Machine-learning estimates, not calculations

According to estimated DFT-HSE06, a P dopant on a Ge site adjacent to an interstitial vanadium atom in alpha-quartz GeO2 (P3_121) (remark: shallow levels aren't counted) has an E(2+/+) - E_VBM of 3.42 eV.